Estimates for ideal, clean interfaces

Formula; Method; Remark; Work of separation [J/m²]
titanium diantimonide (110)/silica(101) (P4_12_12); ML-predicted r2SCAN+rVV10; this method failed a lab check: work of separation; 2.13
molybdenum monocarbide (10-10)/VNi3(112); ML-predicted r2SCAN+rVV10; -; 5.47
SrNb4O6(001)/Zr3O(0001); ML-predicted r2SCAN+rVV10; -; 2.41
zirconium disilicide (021)/cubic lanthanum(100); ML-predicted r2SCAN+rVV10; -; 2.77
PtSn(10-11)/tantalum disilicide (10-10); ML-predicted r2SCAN+rVV10; -; 3.36
titanium diboride (10-12)/tin monosulfide (100); ML-predicted r2SCAN+rVV10; this method failed a lab check: work of separation; 1.98
niobium tetratelluride (100)/CuNbO3(110); ML-predicted r2SCAN+rVV10; this method failed a lab check: work of separation; 0.49
trinickel silicide (111)/YCu5(11-21); ML-predicted r2SCAN+rVV10; -; 3.62
lead selenide (110)/NbRuSb(110); ML-predicted r2SCAN+rVV10; -; 1.97
zinc metavanadate (10-1)/Te3SeO8(001); ML-predicted r2SCAN+rVV10; -; 0.41
Ta(110) on HfN(001) (rock salt structure); ML-predicted r2SCAN+rVV10; this method has passed no lab check, and failed one on pairs that react; 3.58
Zr3Te(101)/hexagonal molybdenum disulfide (0001); ML-predicted r2SCAN+rVV10; this method failed a lab check: work of separation; 1.14
ErMg(111)/sodium oxide (111); ML-predicted r2SCAN+rVV10; this method failed a lab check: work of separation; 1.01
Fm-3m Ac(110) on Fd-3m ZnCr2O4(110); ML-predicted r2SCAN+rVV10; this method failed a lab check: work of separation; 3.22
rhodium silicide (110) covered by yttrium(0001); ML-predicted r2SCAN+rVV10; this method has passed no lab check, and failed one on pairs that react; 3.48
Y3Ge5(011)/Cr5B3(101); ML-predicted r2SCAN+rVV10; -; 3.53
silicon(110)/ScPdSb(110); ML-predicted r2SCAN+rVV10; -; 2.12
Sr2ZnN2(110)/germanium(111); ML-predicted r2SCAN+rVV10; -; 1.55
indium(101)/Nb5Te4(110); ML-predicted r2SCAN+rVV10; -; 0.76
SrSn(001)/fcc cobalt(110); ML-predicted r2SCAN+rVV10; -; 1.9
Cu2SnTe3(101)/indium germanate (010); ML-predicted r2SCAN+rVV10; this method failed a lab check: work of separation; 1.02
gallium(100)/aluminum antimonide (111)B; ML-predicted r2SCAN+rVV10; this method failed a lab check: work of separation; 1.1
bcc tungsten(110)/silicon ditelluride (01-11); ML-predicted r2SCAN+rVV10; -; 3.18
pentatantalum trisilicide (110)/yttrium orthoaluminate (100); ML-predicted r2SCAN+rVV10; this method failed a lab check: work of separation; 2.1